{"formula": "Te5H10Os5W2O2", "sg": "P-1", "xc": "ML-r2SCAN+rVV10", "formation energy [eV/atom]": -0.19}
{"formula": "In0.75Ga0.25As0.5P0.5/In0.625Ga0.375As on GaSb(110)", "xc": "ML-HSE06 with spin–orbit coupling", "remark": "this method failed a lab check", "hole barrier from the first layer into the second [eV]": -0.14}
{"formula": "amorphous In73Zn14Co13 oxide", "xc": "ML-r2SCAN+rVV10", "remark": "a learned potential made the glass", "Young's modulus [GPa]": 106}
{"formula": "FrK2NbAl2H2O8", "sg": "Fdd2", "xc": "ML-DFT-r2SCAN", "mean electron effective mass [m_e]": 1.48}
{"formula": "SiO2(001) [P4_12_12] on a BaMg2As2(0001) [P-3m1] substrate", "xc": "ML-r2SCAN+rVV10 with HSE06 band edges", "valence offset (film less substrate) [eV]": -4.23}
{"formula": "amorphous Zr66Si22Hf12 oxide", "xc": "ML-r2SCAN with HSE06's shift", "remark": "a learned potential made the glass; this method failed a lab check", "predicted Tauc gap [eV]": 5.29}
{"formula": "NaSi2N3(101) surface", "sg": "No. 44", "xc": "ML-DFT-r2SCAN", "ionization energy [eV]": 4.23}
{"formula": "interface of In0.5Ga0.5P with GaAs0.3125P0.6875, (001) orientation, at the in-plane lattice constant of GaAs", "xc": "ML-HSE06 with spin–orbit coupling", "remark": "this method failed a lab check", "electron barrier from the first layer into the second [eV]": 0.00}
{"formula": "SrAg4Cu(131) surface", "sg": "No. 65", "xc": "ML-DFT-PBEsol", "work function [eV]": 3.60}
{"formula": "amorphous Si67P33 oxide", "xc": "ML-r2SCAN+rVV10", "remark": "a learned potential made the glass", "Young's modulus [GPa]": 60}
{"formula": "LaZnTe2", "sg": "No. 84", "xc": "ML-r2SCAN and r2SCAN+rVV10", "static dielectric constant": 18.3}
{"formula": "Hf2V3Cu4Ag6Pt12", "sg": "P3m1", "xc": "ML-DFT-r2SCAN", "plasma frequency [eV]": 3.10}
{"formula": "La3IrSi2(201) surface", "sg": "No. 62", "xc": "ML-DFT-PBEsol", "work function [eV]": 3.09}
{"formula": "Mo33Ge38Sb29 glass (at.%)", "xc": "ML-r2SCAN with HSE06's shift", "remark": "a learned potential made the glass; this method failed a lab check", "predicted Tauc gap [eV]": 1.48}
{"formula": "V3TlN", "sg": "No. 221", "xc": "ML-DFT-r2SCAN", "predicted band gap [eV]": 0.00}
{"formula": "LaIn2N3", "sg": "No. 36", "xc": "ML-DFT-PBEsol", "formation energy [eV/atom]": -0.43}
{"formula": "SrMgO2", "sg": "No. 62", "xc": "ML-DFT-HSE06", "electronic permittivity": 3.17}
{"formula": "WGe2 on Si(001), with segregated Ti", "xc": "ML-r2SCAN with HSE06 band edges", "remark": "this method failed a lab check", "electron barrier [eV]": 0.46}
{"formula": "Xe(100) [Fm-3m] on a BiVO4(010) [C2/c] substrate", "xc": "ML-r2SCAN+rVV10 with HSE06 band edges", "valence offset (film less substrate) [eV]": -0.28}
{"formula": "ReRuAlSi2", "sg": "P3m1", "case": "(11-20) surface", "xc": "ML-DFT-PBEsol", "surface energy [J/m2]": 2.12}
{"formula": "SrHfSe3 (strontium hafnium selenide)", "sg": "No. 62", "case": "neutral strontium vacancy, Sr-rich", "xc": "ML-DFT-r2SCAN", "formation energy [eV]": 6.05}
{"formula": "K3Y3Al2Te11(100) surface", "sg": "No. 87", "xc": "ML-DFT-r2SCAN", "ionization energy [eV]": 4.87}
{"formula": "TiCrSi4", "sg": "Ibam", "case": "(100) surface", "xc": "ML-DFT-r2SCAN", "work function [eV]": 4.30}
{"formula": "amorphous Al45Ta41Si14 oxide", "xc": "ML-DFT-r2SCAN", "remark": "a learned potential made the glass", "predicted gap with tail states [eV]": 3.78}